Estimated by a model fitted to DFT

Calculations on a pair made of a hafnium vacancy and interstitial cobalt in monoclinic HfO₂ [#14] with ML-hybrid DFT (HSE06) yield a binding energy (positive if they attract) (v_Hf(0) + Co_i(+2) → v_Hf–Co_i(+2)) of 2.62 eV.

Calculations on a pair made of a germanium-on-indium substitution and a lithium-on-indium substitution in cubic InP [#216] with surrogate hybrid DFT (HSE06) yield a binding energy (positive if they attract) (between neutral defects) of 1.63 eV.

Calculations on a pair made of an iron-on-yttrium substitution and a tin-on-yttrium substitution in bixbyite Y₂O₃ with ML-hybrid DFT (HSE06) yield a binding energy (positive if they attract) (Fe_Y(-2) + Sn_Y(-1) → Fe_Y–Sn_Y(-3)) of -0.02 eV.

Calculations on a pair made of a calcium-on-silicon substitution and interstitial sodium in alpha-quartz SiO₂ with estimated hybrid DFT (HSE06) yield a binding energy (positive if they attract) (Ca_Si(-2) + Na_i(+1) → Ca_Si–Na_i(-1)) of 2.64 eV.

With ML-predicted hybrid DFT (HSE06), we obtain for a pair made of a chlorine-on-oxygen substitution and a strontium-on-gallium substitution in beta-Ga₂O₃ a binding energy (positive if they attract) (Cl_O(+1) + Sr_Ga(0) → Cl_O–Sr_Ga(+1)) of 0.25 eV.

With ML-predicted hybrid DFT (HSE06), we obtain for a pair made of a fluorine-on-oxygen substitution and a lanthanum-on-aluminum substitution in theta-Al₂O₃ a binding energy (positive if they attract) (Fermi level at the conduction band's bottom) of 1.48 eV.

With ML-estimated hybrid DFT (HSE06), we obtain for a pair made of interstitial beryllium and interstitial beryllium in wurtzite GaN a binding energy (positive if they attract) (between neutral defects) of -0.05 eV.

Calculations on Te on As's site next to a vacancy of As in cubic BAs [F-43m] with surrogate hybrid DFT (HSE06) yield a binding energy (positive if they attract) (Te_As(+1) + v_As(-1) → Te_As–v_As(0)) of 0.96 eV.

With ML-estimated hybrid DFT (HSE06), we obtain for a pair made of a titanium-on-zirconium substitution and interstitial chromium in zircon-type ZrSiO₄ a binding energy (positive if they attract) (Ti_Zr(-1) + Cr_i(0) → Ti_Zr–Cr_i(-1)) of 0.81 eV.

With estimated hybrid DFT (HSE06), we obtain for a pair made of a tellurium vacancy and interstitial copper in cubic ZnTe a binding energy (positive if they attract) (v_Te(0) + Cu_i(-1) → v_Te–Cu_i(-1)) of 0.95 eV.

With ML-hybrid DFT (HSE06), we obtain for B on Si's site next to interstitial Co in Si2N2O [Cmc21] a binding energy (positive if they attract) (Fermi level at the valence band's top) of 1.21 eV.

With surrogate hybrid DFT (HSE06), we obtain for a pair made of a hafnium-on-carbon substitution and a silicon vacancy in 3C-SiC a binding energy (positive if they attract) (Hf_C(+2) + v_Si(0) → Hf_C–v_Si(+2)) of 4.14 eV.

Calculations on a pair made of a nitrogen-on-selenium substitution and a sulfur-on-selenium substitution in 2H-WSe₂ with ML-estimated hybrid DFT (HSE06) yield a binding energy (positive if they attract) (N_Se(-1) + S_Se(0) → N_Se–S_Se(-1)) of 0.04 eV.

With ML-hybrid DFT (HSE06), we obtain for a pair made of a beryllium substitutional and a germanium substitutional in Si-I a binding energy (positive if they attract) (Be_Si(-2) + Ge_Si(0) → Be_Si–Ge_Si(-2)) of -0.01 eV.

Calculations on Ta on Hf's site next to Te on O's site in HfZrO4 [Pc] (an ordered alloy) with ML-estimated hybrid DFT (HSE06) yield a binding energy (positive if they attract) (Ta_Hf(+1) + Te_O(+6) → Ta_Hf–Te_O(+7)) of -0.45 eV.

Calculations on Ba on B's site next to Sn on B's site in BN [F-43m] with estimated hybrid DFT (HSE06) yield a binding energy (positive if they attract) (Ba_B(-1) + Sn_B(+1) → Ba_B–Sn_B(0)) of 0.74 eV.

Calculations on a pair made of a sulfur-on-selenium substitution and an antimony-on-zinc substitution in cubic ZnSe with surrogate hybrid DFT (HSE06) yield a binding energy (positive if they attract) (S_Se(0) + Sb_Zn(-1) → S_Se–Sb_Zn(-1)) of 0.35 eV.

With surrogate hybrid DFT (HSE06), we obtain for a pair made of an arsenic substitutional and interstitial lithium in diamond-cubic Ge [#227] a binding energy (positive if they attract) (Fermi level at mid-gap) of -0.33 eV.

With ML-hybrid DFT (HSE06), we obtain for Ba on Ga's site next to Lu on Ga's site in zinc-blende GaP [F-43m] a binding energy (positive if they attract) (Ba_Ga(-1) + Lu_Ga(0) → Ba_Ga–Lu_Ga(-1)) of 0.05 eV.

Calculations on C on As's site next to interstitial N in zinc-blende AlAs [F-43m] with surrogate hybrid DFT (HSE06) yield a binding energy (positive if they attract) (C_As(-1) + N_i(-1) → C_As–N_i(-2)) of -0.04 eV.

With ML-hybrid DFT (HSE06), we obtain for a pair made of an iron-on-aluminum substitution and a sodium-on-aluminum substitution in wurtzite AlN [#186] a binding energy (positive if they attract) (Fe_Al(-1) + Na_Al(-2) → Fe_Al–Na_Al(-3)) of -0.95 eV.

Calculations on a pair made of an oxygen substitutional and a titanium substitutional in diamond (C) with ML-predicted hybrid DFT (HSE06) yield a binding energy (positive if they attract) (O_C(-1) + Ti_C(-1) → O_C–Ti_C(-2)) of 4.64 eV.

With ML-predicted hybrid DFT (HSE06), we obtain for a pair made of a boron-on-zinc substitution and interstitial chromium in zinc-blende ZnS [#216] a binding energy (positive if they attract) (Fermi level at the valence band's top) of -0.39 eV.

Calculations on Lu on Be's site next to interstitial O in wurtzite BeO [P63mc] with surrogate hybrid DFT (HSE06) yield a binding energy (positive if they attract) (Fermi level at mid-gap) of 1.68 eV.